{"formula": "Ca₆MgB", "sg": "I4/mmm, tetragonal", "xc": "ML-r2SCAN", "plasma frequency [eV]": 3.16}
{"formula": "Ba₄Sr₆Al₈Ag", "sg": "P3, trigonal", "xc": "ML-r2SCAN", "plasma frequency [eV]": 1.44}
{"formula": "La₂Sc₄Sn₃O₂", "sg": "I4/mmm, tetragonal", "xc": "ML-r2SCAN", "plasma frequency [eV]": 1.80}
{"formula": "ordered SrMg₀.₅Zn₂.₅", "sg": "Cmcm, orthorhombic", "xc": "ML-r2SCAN", "plasma frequency [eV]": 3.72}